Throughout this document, values are a machine-learned model's estimates of what the named functional would produce, not calculations or measurements. Some random noise has been added.

Modelling the Cu interstitial bound to the dopant-decorated vacancy Se4V in diamond cubic Si (Fd-3m) with surrogate HSE06, one finds that the interstitial trapping energy (energy before capture minus energy after, neutral charge states throughout) is 0.9 eV.
Applied to vanadium on Ge's site next to interstitial Ru in zinc-blende SiGe (F-43m, an ordered alloy), surrogate HSE06 gives the binding energy (positive if they attract) (between neutral defects) as 1.2 eV.
If surrogate HSE06 is used for Si containing the vanadium interstitial attached to a cluster of two In substituted next to a vacancy, the resulting incremental binding energy (separate cluster and interstitial minus the combined complex, all neutral) is 1.9 eV.
Here the binding energy Eb for neutral pair from neutral constituents (isolated defects minus complex) for Cr on Si's site next to interstitial Co in zinc-blende SiGe (F-43m, an ordered alloy) is given by surrogate HSE06 as 2.04 eV.
With the surrogate HSE06 functional, the complex binding energy (positive if bound) for neutral defects for a pair made of the tungsten interstitial and an indium atom occupying a silicon lattice site in zinc blende Si₀.₅Ge₀.₅ (an ordered alloy) works out to 1.5 eV.
In this work, the vacancy-dopant cluster binding energy (amount by which the neutral cluster lies below all its isolated neutral parts) for a cluster of one Se and three Al substituted next to a vacancy in diamond cubic Si (Fd-3m) at the surrogate HSE06 level is 5.98 eV.
The surrogate HSE06 capture energy (drop in energy on adding one neutral interstitial to the neutral cluster) for a complex of one vacancy and four Ge on adjoining lattice sites in diamond cubic Si (Fd-3m) with vanadium at an interstitial site attached is 2.9 eV.
